CaInSbTe (space group R3m)
functional: ML-r2SCAN+rVV10 and r2SCAN
I$_{IR}$ of the strongest band: 436 km/mol